{"compound": "amorphous Ti61Ta28Al11 oxide", "method": "ML-r2SCAN with HSE06's shift", "remark": "a learned potential made the glass; this method failed a lab check", "estimated E_Tauc [eV]": 4.17}
{"compound": "Zr", "space_group": "P63/mmc", "system": "dilute Ti solute", "method": "ML-DFT (r2SCAN)", "heat of solution ΔH_sol from the pure element [eV]": 0.26}
{"compound": "Rb2FeO4", "space_group": "Cmc21", "system": "at 300 K", "method": "ML-r2SCAN+U", "lattice thermal conductivity without isotope scattering [W/m-K]": 0.73}
{"compound": "tetragonal Na3Sr2F7", "space_group": "No. 139", "system": "Mg replacing Na (MgNa)", "method": "ML-hybrid DFT (HSE06)", "remark": "further charges may be stable", "donor level (+1/0) above E_v [eV]": 7.59}